{"compound": "Zn0.875Mg0.125Se0.6875Te0.3125–InAs heterointerface (substrate: InP0.5625Sb0.4375(110))", "method": "ML-HSE06 + SOC", "estimated energy gap of InAs [eV]": 0.239}
{"compound": "ZnS0.0625Se0.9375–Al0.3125Ga0.6875As heterointerface (substrate: Al0.8125Ga0.1875As(001))", "method": "ML-HSE06 + SOC", "estimated energy gap of Al0.3125Ga0.6875As [eV]": 1.71}
{"compound": "AlAs0.125Sb0.875–InAs0.6875P0.3125 heterointerface (substrate: Al0.8125Ga0.1875Sb(001))", "method": "ML-HSE06 + SOC", "estimated energy gap of InAs0.6875P0.3125 [eV]": 0.378}
{"compound": "InAs0.3125P0.6875–Al0.6875Ga0.3125As0.4375Sb0.5625 heterointerface (substrate: In0.9375Ga0.0625P(001))", "method": "ML-HSE06 + SOC", "estimated energy gap of Al0.6875Ga0.3125As0.4375Sb0.5625 [eV]": 1.44}
{"compound": "Zn0.5625Cd0.4375S0.4375Se0.5625–In0.875Ga0.125As heterointerface (substrate: In0.5625Ga0.4375As(001))", "method": "ML-HSE06 + SOC", "estimated energy gap of In0.875Ga0.125As [eV]": 0.382}
{"compound": "In0.1875Ga0.8125As0.625P0.375–In0.375Al0.375Ga0.25P heterointerface (substrate: GaAs(001))", "method": "ML-HSE06 + SOC", "estimated energy gap of In0.375Al0.375Ga0.25P [eV]": 2.11}
{"compound": "InAs0.0625P0.9375–In0.9375Al0.0625As heterointerface (substrate: GaSb(001))", "method": "ML-HSE06 + SOC", "estimated energy gap of In0.9375Al0.0625As [eV]": 0.368}
{"compound": "In0.5Ga0.5P–Al0.5625Ga0.4375P heterointerface (substrate: GaAs(110))", "method": "ML-HSE06 + SOC", "estimated energy gap of Al0.5625Ga0.4375P [eV]": 1.97}
{"compound": "Al0.0625Ga0.9375As0.0625Sb0.9375–In0.4375Ga0.5625Sb heterointerface (substrate: GaSb(001))", "method": "ML-HSE06 + SOC", "estimated energy gap of In0.4375Ga0.5625Sb [eV]": 0.327}
{"compound": "In0.375Ga0.625As0.875Sb0.125/In0.1875Al0.8125As on AlAs0.75Sb0.25(001)", "method": "ML-HSE06 + SOC", "estimated energy gap of In0.1875Al0.8125As [eV]": 1.91}
{"compound": "Al0.0625Ga0.9375As0.375P0.625–Si0.28125Ge0.71875 heterointerface (substrate: GaAs(001))", "method": "ML-HSE06 + SOC", "estimated energy gap of Si0.28125Ge0.71875 [eV]": 0.91}
{"compound": "Hg0.6875Zn0.3125S0.1875Se0.8125/In0.125Ga0.875Sb on GaSb(110)", "method": "ML-HSE06 + SOC", "estimated energy gap of In0.125Ga0.875Sb [eV]": 0.467}
{"compound": "In0.25Ga0.75As–Al0.25Ga0.75As heterointerface (substrate: Zn0.1875Mg0.8125S(110))", "method": "ML-HSE06 + SOC", "estimated energy gap of Al0.25Ga0.75As [eV]": 1.66}
{"compound": "In0.875Al0.125As0.25P0.75–Zn0.875Cd0.125S0.5Te0.5 heterointerface (substrate: InP(110))", "method": "ML-HSE06 + SOC", "estimated energy gap of Zn0.875Cd0.125S0.5Te0.5 [eV]": 1.81}
{"compound": "Al0.125Ga0.875As0.5625Sb0.4375–Al0.75Ga0.25As heterointerface (substrate: GaAs(110))", "method": "ML-HSE06 + SOC", "estimated energy gap of Al0.75Ga0.25As [eV]": 1.93}
{"compound": "GaAs0.25Sb0.75/MgS0.75Se0.125Te0.125 on GaSb(001)", "method": "ML-HSE06 + SOC", "estimated energy gap of MgS0.75Se0.125Te0.125 [eV]": 2.87}
{"compound": "Cd0.625Mg0.375S0.5625Te0.4375/In0.4375Al0.1875Ga0.375As on InAs(110)", "method": "ML-HSE06 + SOC", "estimated energy gap of In0.4375Al0.1875Ga0.375As [eV]": 0.443}
{"compound": "Al0.75Ga0.25P/In0.3125Ga0.6875As0.25P0.75 on GaAs(110)", "method": "ML-HSE06 + SOC", "estimated energy gap of In0.3125Ga0.6875As0.25P0.75 [eV]": 1.73}
{"compound": "GaAs/In0.0625Al0.3125Ga0.625As0.875P0.125 on GaAs(001)", "method": "ML-HSE06 + SOC", "estimated energy gap of In0.0625Al0.3125Ga0.625As0.875P0.125 [eV]": 1.76}
{"compound": "In0.4375Al0.375Ga0.1875P/Hg0.3125Zn0.6875S0.125Se0.875 on GaAs(110)", "method": "ML-HSE06 + SOC", "estimated energy gap of Hg0.3125Zn0.6875S0.125Se0.875 [eV]": 1.34}
{"compound": "In0.875Al0.125As0.5625P0.4375–Hg0.25Cd0.75S heterointerface (substrate: GaAs(001))", "method": "ML-HSE06 + SOC", "estimated energy gap of Hg0.25Cd0.75S [eV]": 1.56}
{"compound": "Al0.75Ga0.25As0.3125Sb0.6875–In0.4375Al0.3125Ga0.25As heterointerface (substrate: InAs(001))", "method": "ML-HSE06 + SOC", "estimated energy gap of In0.4375Al0.3125Ga0.25As [eV]": 0.66}
{"compound": "In0.25Ga0.75As0.6875Sb0.3125–In0.625Ga0.375As heterointerface (substrate: InAs0.625Sb0.375(001))", "method": "ML-HSE06 + SOC", "estimated energy gap of In0.625Ga0.375As [eV]": 0.164}
{"compound": "MgSe0.0625Te0.9375/Hg0.5Cd0.5Se0.1875Te0.8125 on CdS0.1875Te0.8125(001)", "method": "ML-HSE06 + SOC", "estimated energy gap of Hg0.5Cd0.5Se0.1875Te0.8125 [eV]": 0.335}
{"compound": "Al0.875Ga0.125Sb/AlSb on InAs(001)", "method": "ML-HSE06 + SOC", "estimated energy gap of AlSb [eV]": 1.42}
{"compound": "AlSb–ZnSe0.4375Te0.5625 heterointerface (substrate: In0.25Ga0.75As(001))", "method": "ML-HSE06 + SOC", "estimated energy gap of ZnSe0.4375Te0.5625 [eV]": 1.88}
{"compound": "In0.8125Ga0.1875As/Cd0.4375Mg0.5625S0.6875Se0.3125 on InP(001)", "method": "ML-HSE06 + SOC", "estimated energy gap of Cd0.4375Mg0.5625S0.6875Se0.3125 [eV]": 2.85}
{"compound": "InP–Al0.25Ga0.75Sb heterointerface (substrate: InAs(001))", "method": "ML-HSE06 + SOC", "estimated energy gap of Al0.25Ga0.75Sb [eV]": 0.90}
{"compound": "Hg0.6875Mg0.3125Se–AlP0.4375Sb0.5625 heterointerface (substrate: ZnTe(110))", "method": "ML-HSE06 + SOC", "estimated energy gap of AlP0.4375Sb0.5625 [eV]": 1.17}
{"compound": "Al0.25Ga0.75Sb/In0.5Al0.1875Ga0.3125As0.5625P0.4375 on AlAs0.1875Sb0.8125(110)", "method": "ML-HSE06 + SOC", "estimated energy gap of In0.5Al0.1875Ga0.3125As0.5625P0.4375 [eV]": 0.585}
{"compound": "Zn0.375Cd0.625Se–Si heterointerface (substrate: InP(001))", "method": "ML-HSE06 + SOC", "estimated energy gap of Si [eV]": 0.460}
{"compound": "In0.25Ga0.75As/In0.5625Ga0.4375As0.1875P0.8125 on AlAs0.8125P0.1875(001)", "method": "ML-HSE06 + SOC", "estimated energy gap of In0.5625Ga0.4375As0.1875P0.8125 [eV]": 1.61}